compound & theory & remark & result \\
\hline
I41/amd ZrSiO4(100) on F-43m BN(110) & ML-r²SCAN+rVV10 with HSE06 band edges & - & VBO (ZrSiO$_4$ − BN) -2.20 eV \\
β-Al0.75In0.25GaO3/β-Al1.25Ga0.75O3 on β-Lu1.25In0.25Sc0.5O3(−201) & an ML model of a dielectric-dependent hybrid+SOC & this method failed a lab check & VBO (β-Al$_{0.75}$In$_{0.25}$GaO$_3$ − β-Al$_{1.25}$Ga$_{0.75}$O$_3$) 0.24 eV \\